Surrogate-model predictions

## film of Cd(0001) on β-silicon nitride-structured Si₃N₄(10−10)
ML-r2SCAN+rVV10 results
remark: this method failed its lab check
W_sep: 0.77 J m-2

## tetragonal TaP(103)/triclinic HfZrO₄(001) [baddeleyite (001)] stack
ML-r2SCAN+rVV10 results
remark: this method failed a lab check: work of separation
W_sep: 1.13 J m-2

## monoclinic BiSe₂(10-1)/SnSe(100) [Pnma] stack
ML-r2SCAN+rVV10 results
W_sep: 0.44 J m-2

## hexagonal TaSi₂(10-10)/cubic ScF₃(110) stack
ML-r2SCAN+rVV10 results
remark: this method failed a lab check: work of separation
W_sep: 1.06 J m-2

## film of V(110) on Mg-terminated MgB₂(0001)
ML-r2SCAN+rVV10 results
remark: this method has passed no lab check, and failed one on pairs that react
W_sep: 2.85 J m-2

## orthorhombic WTe₂(001)/orthorhombic SiSe₂(010) stack
ML-r2SCAN+rVV10 results
remark: this method failed a lab check: work of separation
W_sep: 0.21 J m-2

## Fm-3m Cu(100) on Cmcm KCuO2(010)
ML-r2SCAN+rVV10 results
remark: this method failed a lab check: work of separation
W_sep: 0.32 J m-2

## P63/mmc NiAs(10-11) on Fddd TiSi2(111)
ML-r2SCAN+rVV10 results
W_sep: 2.68 J m-2